These calculated values have been blurred a little, so none is exact

We ran approximate HSE06 on scandium at a hafnium site in HfO2 (Pca21) (remark: the host may rearrange around Sc_Hf(+1)) and found that its depth of the +1/0 level below the CBM is 5.7 eV.
When a vacant Si site paired with the Ga-on-Si substitution at nearest-neighbour distance in 4H-SiC is calculated with approximate HSE06 (remark: Ga_Si–v_Si(-1) can rearrange into a lower defect; Ga_Si–v_Si can rearrange into a lower defect; v_Si can rearrange into a lower defect), the fixed-charge binding energy for Ga_Si(-1) + v_Si(0) → Ga_Si–v_Si(-1) is -0.38 eV.
When an oxygen interstitial in α-Al2O3 is calculated with approximate HSE06, the transition level above valence band (+1/0) is 1.03 eV.